Predictions of a model fitted to DFT for possibly hypothetical materials:

ML-r²SCAN gives intermetallic Ca2PdCu (P21/m) a hydrostatic bulk modulus of 45 GPa.